Neural-network predictions for possibly hypothetical materials (not simulated directly)

We ran ML-r²SCAN+rVV10 with HSE06 band edges on HfPdSn(100) [F4̄3m] with a SrF₂(111) [Fm3̄m] overlayer and found that its valence offset (film less substrate) is -6.3 eV. When MnF₂(100) [P4₂/mnm] with a BaMoO₄(001) [I4₁/a] overlayer is calculated with ML-r²SCAN+rVV10 with HSE06 band edges, the valence offset (film less substrate) is -1.5 eV.